Estimates, from a fitted model

For each compound: ML-estimated volume per atom [Å³/atom]; ML-estimated energy of formation [eV/at.]
Hf4Co2P (Fd-3m, No. 227) is 16.75 -0.70
BH6CuN is 8.41 -0.11
Ag3CoC6O6 is 14.09 -0.55
K2Ir5Pb2F22 is 14.24 -1.9
K2CdAs2O7 (C2/c, No. 15) is 15.21 -1.8
KCdAs is 27.7 -0.50
BiFe0.4Sc0.6O3 is 13.46 -2.1
ZrIr3H8SI6 is 21.6 -0.46